Machine-learning estimates, not calculations

Formula	Method	Work of separation [J/m²]
hexagonal Zr(0001)/rhombohedral PdCoO2(0001) interface	ML-r2SCAN+rVV10	6.2